Properties predicted by machine learning for materials that may not exist.

ML-rev-vdW-DF2 run on SrYCuS₃ (Pnma, orthorhombic) finished: heat of formation = -1.82 eV/atom